Surrogate-model predictions

Calculations on P63/mmc C(0001) on P63/mmc AlTi4N3(0001) with ML-predicted r2SCAN+rVV10 yield an interfacial work of separation of 2.14 J/m2. Calculations on the BiInO₃(010) (Pna2₁)/Bi₁₂GeO₂₀(110) (I23) interface with ML-predicted r2SCAN+rVV10 yield an interfacial work of separation of 0.75 J/m2. Calculations on the YPt₃(100) (Pm-3m)/Te₂SO₇(010) (Pmn2₁) interface with ML-predicted r2SCAN+rVV10 (remark: this method failed a lab check: work of separation) yield an interfacial work of separation of 0.77 J/m2. Calculations on the ScSb(100) (Fm-3m)/In(101) (I4/mmm) interface with ML-predicted r2SCAN+rVV10 yield an interfacial work of separation of 0.84 J/m2. With ML-predicted r2SCAN+rVV10, we obtain for Pm-3m TiIr3(110) on R-3m KPrO2(10-14) (remark: this method failed a lab check: work of separation) an interfacial work of separation of 1.37 J/m2. With ML-predicted r2SCAN+rVV10, we obtain for the AgGaS₂(110) (I-42d)/MgGeP₂(110) (I-42d) interface an interfacial work of separation of 1.43 J/m2. With ML-predicted r2SCAN+rVV10, we obtain for the Ni₃Se₂(10-11) (R32)/PdGa(100) (P2₁3) interface an interfacial work of separation of 1.39 J/m2. Calculations on Cd(0001) on C-ended Ti3AlC(001) (antiperovskite structure) with ML-predicted r2SCAN+rVV10 (remark: this method has passed no lab check, and failed one on pairs that react) yield an interfacial work of separation of 1.7 J/m2. With ML-predicted r2SCAN+rVV10, we obtain for Fm-3m Rh(100) on P63/mmc Lu(0001) an interfacial work of separation of 5.25 J/m2. Calculations on the HoRh(111) (Pm-3m)/Sc₅Si₃(0001) (P6₃/mcm) interface with ML-predicted r2SCAN+rVV10 yield an interfacial work of separation of 3.61 J/m2. Calculations on the Ti₃Al(0001) (P6₃/mmc)/Bi₃Se₄(0001) (R-3m) interface with ML-predicted r2SCAN+rVV10 yield an interfacial work of separation of 2.79 J/m2. With ML-predicted r2SCAN+rVV10, we obtain for Fm-3m TiN(100) on Fm-3m ZrB12(110) an interfacial work of separation of 2.31 J/m2. With ML-predicted r2SCAN+rVV10, we obtain for Fd-3m HfW2(111) on Pa-3 PdSb2(111) an interfacial work of separation of 4.33 J/m2. With ML-predicted r2SCAN+rVV10, we obtain for the YZn(110) (Pm-3m)/Hf₂Si(101) (I4/mcm) interface an interfacial work of separation of 2.68 J/m2. With ML-predicted r2SCAN+rVV10, we obtain for the Ta₂GaC(0001) (P6₃/mmc)/PbO(100) (Pbcm) interface (remark: this method failed a lab check: work of separation) an interfacial work of separation of 1.18 J/m2. Calculations on the LuPd(110) (Pm-3m)/Zn₂PN₃(100) (Cmc2₁) interface with ML-predicted r2SCAN+rVV10 (remark: this method failed a lab check: work of separation) yield an interfacial work of separation of 1.93 J/m2. With ML-predicted r2SCAN+rVV10, we obtain for the HfGe₂(010) (Cmcm)/NiSi₂(110) (Fm-3m) interface an interfacial work of separation of 2.7 J/m2. Calculations on the MoP(10-10) (P-6m2)/Ba₂PbO₄(110) (I4/mmm) interface with ML-predicted r2SCAN+rVV10 (remark: this method failed a lab check: work of separation) yield an interfacial work of separation of 1.72 J/m2. With ML-predicted r2SCAN+rVV10, we obtain for Pm-3n Nb3Ge(110) on Im-3m Li(110) an interfacial work of separation of 2 J/m2. With ML-predicted r2SCAN+rVV10, we obtain for Imm2 Cu2GeTe3(121) on Pmmn Cu3Sn(100) an interfacial work of separation of 1.19 J/m2. Calculations on the Ag(111) (Fm-3m)/K₂PtS₂(011) (Immm) interface with ML-predicted r2SCAN+rVV10 (remark: this method failed a lab check: work of separation) yield an interfacial work of separation of 0.57 J/m2. With ML-predicted r2SCAN+rVV10, we obtain for the Cr₂AlC(0001) (P6₃/mmc)/Mo₃Ge(100) (Pm-3n) interface an interfacial work of separation of 4.91 J/m2. With ML-predicted r2SCAN+rVV10, we obtain for the Sr(0001) (P6₃/mmc)/Bi₂Te₃(0001) (R-3m) interface (remark: this method failed a lab check: work of separation) an interfacial work of separation of 1.36 J/m2. With ML-predicted r2SCAN+rVV10, we obtain for P63/mmc Re(10-11) on P-43m Cu3NbSe4(100) (remark: this method failed a lab check: work of separation) an interfacial work of separation of 2.13 J/m2.